According to ML-r²SCAN, rhombohedral Pb₂LaNbO₆ (lead lanthanum niobium oxide) (R3) has an estimated band gap of 3.32 eV.
According to ML-r²SCAN, ScZr5Zn4 (P4/mmm) has an estimated band gap of 0.00 eV.